Surrogate-model predictions

Calculations on the Ag-C pair (AgZr–CHf) in ordered Hf₀.₅Zr₀.₅O₂ [#7] (ordered arrangement of the alloy atoms) with estimated HSE06 hybrid DFT (remark: shallow levels aren't counted) yield a (-1/0) CTL above the VBM of 1.11 eV.
With ML-predicted HSE06 hybrid DFT, we obtain for B on Al's site next to Zr on Al's site in alpha-Al2O3 [R-3c] a binding energy Eb for B_Al⁻² + Zr_Al⁰ → (B_Al-Zr_Al)⁻² (positive means attraction) of 1.95 eV.
Calculations on As on N's site next to Ti on Al's site in wurtzite AlN [P63mc] with surrogate HSE06 hybrid DFT (remark: shallow levels aren't counted) yield a (-1/0) CTL above the VBM of 4.76 eV.
With ML-estimated HSE06 hybrid DFT, we obtain for the Re-vacancy pair (ReGa–VGa) in monoclinic Ga₂O₃ (remark: shallow levels aren't counted) a (+1/+2) CTL above the VBM of 1.38 eV.
Calculations on B on C's site next to interstitial H in C [Fd-3m] with ML-predicted HSE06 hybrid DFT (remark: shallow levels aren't counted) yield a (-2/-1) CTL above the VBM of 5.05 eV.
With estimated r2SCAN meta-GGA, we obtain for Au diffusing interstitially in rhombohedral LaAlO₃ [#167] (q=-1) a migration barrier of 1.32 eV.
Calculations on the Cu-Zn pair (CuGa–ZnIn) in CuAu-I ordered In₀.₅Ga₀.₅As [#115] (ordered arrangement of the alloy atoms) with ML-estimated HSE06 hybrid DFT yield a binding energy Eb for Cu_Ga⁰ + Zn_In⁻¹ + h⁺ → (Cu_Ga-Zn_In)⁰ (positive means attraction) of 0.13 eV.
Calculations on Zr migration by the interstitial mechanism in Cu2O [Pn-3m] (cuprite, charge +1) with ML-estimated r2SCAN meta-GGA yield a migration barrier of 0.55 eV.
With estimated HSE06 hybrid DFT, we obtain for the Zr-N pair (Zr_Si–Nᵢ) in α-quartz SiO₂ a binding energy Eb for neutral defects (positive means attraction) of 0.42 eV.
With estimated HSE06 hybrid DFT, we obtain for Nb on Mo's site next to interstitial C in 2H-MoS2 [P63/mmc] a binding energy Eb for Nb_Mo⁻¹ + Cᵢ⁺² → (Nb_Mo-Cᵢ)⁺¹ (positive means attraction) of 1.2 eV.
With ML-predicted HSE06 hybrid DFT, we obtain for the Mo-Ni pair (Mo_Ga–Niᵢ) in zinc-blende GaSb [#216] (remark: shallow levels aren't counted) a (0/+1) CTL above the VBM of 0.27 eV.
Calculations on diffusion of the Se_O-V_O complex in bixbyite Y₂O₃ [#206] (q=0) with ML-predicted r2SCAN meta-GGA yield a migration barrier of 2.89 eV.
With ML-r2SCAN meta-GGA, we obtain for H diffusing interstitially in tetragonal SrTiO₃ [#140] (q=-1) a migration barrier of 0.88 eV.
With ML-predicted HSE06 hybrid DFT, we obtain for Ag on Si's site next to a vacancy of N in β-Si3N4 [P63/m] a binding energy Eb for Ag_Si⁻³ + V_N⁰ → (Ag_Si-V_N)⁻³ (positive means attraction) of 2.54 eV.
Calculations on the P-Si pair (PHf–SiO) in monoclinic HfO₂ [#14] with ML-estimated HSE06 hybrid DFT yield a binding energy Eb for P_Hf⁻¹ + Si_O⁻² → (P_Hf-Si_O)⁻³ (positive means attraction) of 1.55 eV.
Calculations on the Zn-Ni pair (Zn_C–Niᵢ) in 4H-SiC with ML-predicted HSE06 hybrid DFT yield a binding energy Eb for neutral defects (positive means attraction) of 1.76 eV.